ML-r2SCAN+rVV10 predicts that a-As10Ge9S78Te3 (remark: a learned potential made the glass) has an E of 11.7 GPa. ML-DFT-r2SCAN gives a (101)-oriented surface of AlTi2SbO8 (P21/c) a surface energy γ of 1.17 J/m². ML-DFT-r2SCAN predicts that amorphous 79.5SiO2–10.2Al2O3–10.2Y2O3 (mol%) (remark: a learned potential made the glass) has a static dielectric constant ε0 of 6.37. ML-r2SCAN with hybrid band edges predicts that the a-CaZrO3/InAs insulator-semiconductor interface (remark: a learned potential made the glass; this method failed a lab check) has an electron injection barrier of 3.30 eV. ML-r2SCAN+rVV10 gives a-Ti0.6Al0.24Si0.16O1.253N0.418 (remark: a learned potential made the glass) a mass per unit volume of 3.63 g/cm³. ML-r2SCAN+rVV10 with HSE06 band edges gives Cmcm BaPdS2(010) on F-43m GaAs(111)B, fit 2 a VBO (BaPdS2 relative to GaAs) of -1.12 eV. ML-r2SCAN on a learned potential's paths predicts that Va_{O} migration in Bi14MoO24 (P63/mcm) (ion charge: 2, path: the easiest) has a diffusion barrier of 0.76 eV. ML-r2SCAN+rVV10 gives amorphous Sb13As21Se66 (remark: a learned potential made the glass) an E of 15.9 GPa. ML-r2SCAN+rVV10 gives Fm-3m LaS(100)/Pnma NdGaO3(100) (remark: this method failed a lab check) a W_sep of 1.42 J/m². ML-r2SCAN+rVV10 predicts that a-As47In29Se24 (remark: a learned potential made the glass) has a mass per unit volume of 5.57 g/cm³. ML-r2SCAN+U gives AlNi2LuO6 (R3) a bulk modulus B of 203 GPa. ML-r2SCAN with HSE06 band edges gives YIr2 on SiGe(001) (remark: this method failed a lab check) an n-type barrier height of 0.55 eV. ML-r2SCAN+rVV10 predicts that a (100)-oriented surface of Ni2HfZrS6 (Fdd2) has an ionisation energy of 5.94 eV. ML-r2SCAN with HSE06 band edges predicts that the TiZn2/GaN(000-1) interface (remark: this method failed a lab check) has an n-type barrier height of 0.87 eV. ML-r2SCAN+rVV10 predicts that a (0001)-oriented surface of SrAg2Se2 (P-3m1) has an ionisation energy of 5.21 eV. ML-r2SCAN+rVV10 with HSE06 band edges gives the Bi2Se3 monolayer/CoSi2(110) interface (remark: this method failed a lab check) an n-type barrier height of -0.61 eV. ML-DFT-HSE06 gives SrLaFeTaO6 (Pc) a clamped-ion dielectric permittivity ε(∞) of 4.37. ML-DFT-r2SCAN predicts that amorphous 43.3SiO2–39.8MgO–17Y2O3 (mol%) (remark: a learned potential made the glass) has a form. energy of -3.21 eV/atom. ML-DFT-r2SCAN predicts that ScNi4As2 (P42/mnm) has a resistivity ρ at 300 K of 36.8 uOhm cm. ML-r2SCAN+rVV10 predicts that Rb3InAs2 (Ibam) has a me* of 0.162 m_0. ML-DFT-HSE06 predicts that amorphous Al39La38Sc14Si9 oxide (remark: a learned potential made the glass) has an estimated gap with tail states of 5.32 eV. ML-r2SCAN+rVV10 with HSE06 band edges predicts that Fm-3m BaF2(110) on R-3m RbDyO2(10-14) (remark: 4f levels left out) has a VBO (BaF2 relative to RbDyO2) of -3.74 eV. ML-r2SCAN+U, with HSE06's ε∞ predicts that BSbS4 (P-1) has an ε(0) of 10.7. ML-DFT-HSE06 predicts that Y6GaAl5 (Cmmm) has an estimated bandgap energy of 0.00 eV. ML-DFT-r2SCAN predicts that Y2Ni2Sn (Cmmm) has a resistivity ρ at 300 K of 23.3 uOhm cm. ML-r2SCAN with HSE06's shift gives amorphous 83.1SiO2-9.3Al2O3-7.7TiO2 (mol%) (remark: a learned potential made the glass; this method failed a lab check) an estimated Tauc bandgap Eg of 4.75 eV. ML-DFT-r2SCAN gives an isolated Mo impurity in Sb (elemental antimony) (I4/mmm) a solution energy E_sol (elemental solute reference) of 1.62 eV. ML-r2SCAN+rVV10 predicts that Ag2MgSiS4 (I-42m) (remark: without LO-TO splitting) has a highest phonon wavenumber at q = 0 (without LO–TO splitting) of 504 1/cm. ML-DFT-r2SCAN predicts that a BiMg electrode on a-ZrO2 (remark: a learned potential made the glass; this method failed a lab check) has an effective work function of 3.63 eV. ML-r2SCAN+U predicts that Ni3WO6 (R-3) (at 300 K) has a κL (isotopically pure) of 4.2 W m⁻¹ K⁻¹. ML-r2SCAN with HSE06 band edges gives the IrSn2/β-Ga2O3(100) interface (remark: this method failed a lab check) an n-type barrier height of 0.62 eV. ML-r2SCAN+rVV10 predicts that a (11-3)-oriented surface of GaO(OH) (gallium oxide hydroxide) (P-1) has an ionisation energy of 7.24 eV.